Formula & Symmetry & Case & Functional & Result \\
\hline
monoclinic CaBiGaO4 & Cc, #9 & neutral vacant calcium site (Va_Ca), Ca-rich & ML-r2SCAN meta-GGA & defect formation enthalpy ΔHf 9.16 eV \\
trigonal ScInMo2O8 & P-3m1, #164 & - & ML-r2SCAN+U & effective mass of holes 3.07 m0 \\
cubic Cu3Ag (110) surface & Fm-3m, #225 & - & an ML model of the study of adsorption in HSE06 (starting from r2SCAN's structures) & N adsorption energy (HSE06) 1.27 eV \\
rhombohedral Ba4Mo2TcO12 (0001) surface & R-3m, #166 & from the bulk band edges & ML-HSE06 hybrid DFT & ionization energy 4.45 eV \\